Estimates, from a fitted model

Columns: ML-estimated band gap [electron volts]; ML-estimated enthalpy of formation [eV/at.]
lanthanum yttrium sulfide is 2.3 -2.42
LiZn2AlS4 is 4.1 -1.27
Cs4SbAs3Se7 is 1.6 -0.75
Y2ZnO4 is 4.7 -3.32
MgP2Ge is 2.1 -0.41
Ag2PdC2 (P-3m1) is 1.4 0.43
NiPd0.6Pt0.4O3 is 1.5 -0.89
Cd2SmInSe5 is 1.8 -1.08
K2Te2Mo3O14 is 3.2 -1.82
Hf3AsO4Br is 2.1 -2.93
AlIrSe is 1.2 -0.75
caesium tetrachloroaurate is 2.4 -1.09
GeS5IO7 (F-43m) is 3.4 -1.01
CdGe0.25Si0.75P2 is 2.1 -0.25
Sr0.94Mg0.06Mn2O5 is 1.6 -2.33
Na2Pd3S4 is 1.3 -0.70
Sr3Ta2CuO9 is 2.7 -3.02
Bi0.99S2Sb0.01 is 1.2 -0.30
Ta2CuPS10 is 1.6 -0.64
Ca3TmBi3 is 0.27 -1.01
Sr3Bi4S9 is 1.1 -1.10
CaRb2SiPbO5 is 3.8 -2.44
NbO5Sb is 3.5 -2.20
Eu3SiTe is 0.64 -1.16
In0.17Ga0.83N is 2.7 -0.60
cesium metatantalate is 3.9 -2.87
NdTlAg2Te3 (Pnma) is 0.8 -0.72
Cu0.55Ga0.5Ge0.5S2 is 2.5 -0.63
SrHgSnSe4 is 2.1 -0.90
InAlSe3 is 2.3 -0.89
K2W2Se2O11 is 3.8 -1.79
Ba3Sn0.7Bi2.3Se8 is 0.73 -1.19